B2O3(01−11) (trigonal boria type)/Pb(001) interface by ML-r2SCAN+rVV10 (remark: this method failed a lab check) => work of separation 0.20 J/m2